Machine-learning estimates, not calculations

We ran ML-HSE06 hybrid DFT on the Ti-Al pair (Ti(Si)–Al(C)) in 3C-SiC (space group F-43m) and found that its binding energy (positive if they attract) (between neutral defects) is 0.58 eV.
When C on O's site next to interstitial Co in HfO2 (space group Pca21) is calculated with ML-predicted HSE06 hybrid DFT (remark: shallow levels aren't counted), the transition level above valence band (+7/+5) is 2.01 eV.